# A fitted model's guesses for known or invented materials (not first-principles results)

Calculations on the Ni5Pt6Sb(1 1 4) surface (space group Immm, no. 71) with ML-DFT (r2SCAN) yield a surface energy of 1.54 J/m2. Calculations on the (010) surface of MgHfInB3 (space group Imm2) with ML-DFT (r2SCAN) yield a surface energy of 0.57 J/m2. With ML-DFT (r2SCAN), we obtain for the Sc3Se4(1 0 0) surface (space group P-42_1m, no. 113) a surface energy of 0.54 J/m2. With ML-r²SCAN+rVV10, we obtain for the NbMo3(0 0 1) surface (space group Immm, no. 71) a surface energy of 3.22 J/m2. With ML-DFT (r2SCAN), we obtain for the Ti3Fe6GeN2(02-21) surface (space group P-3m1, no. 164) a surface energy of 2.12 J/m2. With ML-DFT (r2SCAN), we obtain for the Zr6Ru7Te(3-1-21) surface (space group R-3, no. 148) a surface energy of 2.10 J/m2. Calculations on a (01-12) slab of Ca2Al2O5 (dicalcium aluminate) (space group P-3m1, no. 164) with ML-DFT (r2SCAN) yield a surface energy of 1.09 J/m2. Calculations on the OsReCN3(1 0 2) surface (space group P2_1, no. 4) with ML-r²SCAN+rVV10 yield a surface energy of 2.97 J/m2. Calculations on the Ba3Ag8SeS8(1 1 0) surface (space group P-4m2, no. 115) with ML-r²SCAN+rVV10 yield a surface energy of 0.59 J/m2. Calculations on the Ce2US5(0 1 1) surface (space group Pnma, no. 62) with ML-DFT (r2SCAN) yield a surface energy of 0.66 J/m2. With ML-DFT (r2SCAN), we obtain for the Li4Nd6Tc2RuO18(0 1 0) surface (space group P1, no. 1) a surface energy of 1.14 J/m2. Calculations on the CaLaGa3O7(1 1 1) surface (space group Cmm2, no. 35) with ML-DFT (r2SCAN) yield a surface energy of 1.20 J/m2. Calculations on the (110) surface of TiWGe2 (space group Pnc2) with ML-DFT (r2SCAN) yield a surface energy of 1.46 J/m2. With ML-DFT (r2SCAN), we obtain for the Ta6GaGe(1 1 0) surface (space group P4/mmm, no. 123) a surface energy of 2.30 J/m2. With ML-DFT (r2SCAN), we obtain for the LaIr2Ga5(0 0 1) surface (space group Immm, no. 71) a surface energy of 1.16 J/m2. Calculations on the (110) surface of RaSr2PbTe4 (space group Cmmm) with ML-r²SCAN+rVV10 yield a surface energy of 0.51 J/m2.